# Approximate values from a learned model for known or invented materials (not first-principles results)

At the ML-r²SCAN level, K3InO3 (potassium indium oxide) (#12) shows a formation energy per atom of -1.6 eV atom⁻¹.
At the ML-r²SCAN level, BaCaInGa (F-43m) shows a shear modulus of 18 GPa.
According to ML-r²SCAN with hybrid band edges, an a-Sc0.9Hf0.1O1.55 gate dielectric on GaN (remark: a learned potential made the glass; this method failed a lab check) has a ΔEc (Sc0.9Hf0.1O1.55 relative to GaN) of 1.7 eV.
At the ML model of the study of a defect (r²SCAN, against HSE06's band edges) level, the point defect Au(Be) in BeBaSi2As4 (#82) (remark: further charges may be stable) shows a defect formation enthalpy at mid-gap EF under the growth conditions most favourable to the defect of 0.4 eV.
According to ML-r²SCAN, LaCeNi10Sn2 (C2/m) has a compression modulus of 141 GPa.
According to ML-r²SCAN, BeGa2SiN4 (#33) has a formation energy per atom of -1.0 eV atom⁻¹.
At the ML-r²SCAN level, the (0001) surface of Mn2Te3 (P63/mcm) shows a work function φ of 5.0 eV.
At the ML-r²SCAN+rVV10 with HSE06 band edges level, the point defect Er(Cd) in ordered CdSe0.2S0.8 (#160) (in the growth limit that most favours this defect) (remark: further charges may be stable) shows a formation energy ΔEf with the Fermi level at the center of the bandgap of 0.4 eV.
According to ML-r²SCAN+rVV10, bilayer Hg(OH)2 (remark: this method failed a lab check) has a reversible work of separation per unit interface area of 0.55 J m⁻².
According to ML-HSE, silver lanthanum tungstate (LaAgW2O8) (#12) has a predicted band-gap energy of 4.4 eV.
At the ML-HSE06 with spin–orbit coupling level, the ZnMgSe (Zn content 75%)/Si0.15625Ge0.71875Sn0.125 interface on a (001) Ge substrate (remark: this method failed a lab check) shows a ΔEc (Si0.15625Ge0.71875Sn0.125 relative to Zn0.75Mg0.25Se) of -0.1 eV.
According to ML-r²SCAN, glassy 52.7Ta2O5·25.9Al2O3·21.4SiO2 (remark: a learned potential made the glass) has a predicted band gap including tail states of 3.7 eV.
At the ML-r²SCAN level, a-Al2O3 with a crystalline TaWN2 overlayer (remark: a learned potential made the glass; this method failed a lab check) shows an effective workfunction Φ_eff of 4.8 eV.
At the ML-r²SCAN with HSE06 band edges level, the point defect H(i) in In3PO4 (#173) (in the growth limit that most favours this defect) (remark: further charges may be stable) shows a formation energy ΔEf with the Fermi level at the center of the bandgap of 1.5 eV.
According to ML-r²SCAN+D3, glassy Ge33Si12Te17Se38 (remark: a learned potential made the glass) has an E_form of -0.1 eV atom⁻¹.
At the ML-HSE level, V3TeN (#63) shows a predicted band-gap energy of 0.0 eV.
According to ML-r²SCAN+rVV10, the (110) surface of ZnGeSe3 (C222) has a surface energy γ of 0.5 J m⁻².
At the ML-HSE06 with spin–orbit coupling level, the SiGe (Ge content 37.5%)/InAlP (In content 12.5%) interface on a (001) Si0.75Ge0.25 substrate (remark: this method failed a lab check) shows a ΔEv (Si0.625Ge0.375 relative to In0.125Al0.875P) of 0.9 eV.
According to ML-r²SCAN, the CsBi(CO3)2 (111) surface (#205) has an ionization energy of 5.8 eV.
According to ML-r²SCAN with hybrid band edges, an a-Tb0.6Zr0.4O1.7 gate dielectric on 1L WSe2 (remark: a learned potential made the glass; this method failed a lab check; 4f levels left out) has a ΔEc (Tb0.6Zr0.4O1.7 relative to WSe2) of 2.3 eV.
According to ML-r²SCAN with HSE06's shift, glassy Ge62As24Se14 (remark: a learned potential made the glass; this method failed a lab check) has a predicted Tauc optical gap of 0.4 eV.
According to ML-r²SCAN+rVV10 with HSE06 band edges, Ia-3 La2O3(110) on I-42d CuGaSe2(110) has a ΔEv (La2O3 relative to CuGaSe2) of -2.4 eV.
At the ML-HSE level, glassy Al0.63Si0.32Sc0.05O0.973N0.458 (remark: a learned potential made the glass) shows a predicted band gap including tail states of 4.2 eV.
According to ML-r²SCAN, a (110) slab of SmCrB4 (samarium chromium boride) (#55) has a surface energy γ of 2.7 J m⁻².